Compound; Space group; Case; Method; Ionization energy [eV]
actinium copper oxide Ac2CuO4; P4/nmm; (102) surface plane; ML-r2SCAN+U+rVV10; 4.69
Y4BS3N3(032) surface; P-1; -; ML-DFT-r2SCAN; 5.13
NiCrO4; Imma; (001) surface; ML-r2SCAN+U; 8.08
hafnium titanium nitride HfTi2N4; Pnma; (101) surface plane; ML-DFT-r2SCAN; 5.69